Properties predicted by machine learning for materials that may not exist:

crystal	space group	system	theory	surface energy [J/m2]
NdBi3O6	Pc	(010) surface	ML-r²SCAN	0.46
PbCu<sub>4</sub>Au<sub>3</sub>O<sub>12</sub>(1 1 0) slab	No. 65	-	ML-r²SCAN	0.88
Na<sub>3</sub>LaAs<sub>2</sub>(0001) slab	No. 164	-	ML-r²SCAN	0.39
PtCOI<sub>2</sub>(0 0 1) slab	No. 15	-	ML-r²SCAN	0.04
Mn<sub>3</sub>Fe<sub>8</sub>Al<sub>5</sub>(1 0 0) slab	No. 221	-	ML-r²SCAN	2.03
RbAu<sub>4</sub>In<sub>6</sub>(11-21) slab	No. 187	-	ML-r²SCAN	0.54
CeRhGe2	Cmcm	(130) surface	ML-r²SCAN	1.14
GaCrSbO6	P42nm	(110) surface	ML-r²SCAN	0.93